Surrogate-model predictions

Ni2In3 (01-11) [P-3m1] on top of Nb3Ge (110) [Pm-3n] / surrogate r²SCAN+rVV10 / work of separation: 3.26 J/m²
Al (111) [Fm-3m] on top of OsSi (100) [P213] / surrogate r²SCAN+rVV10 (remark: this method failed a lab check: work of separation) / work of separation: 3.72 J/m²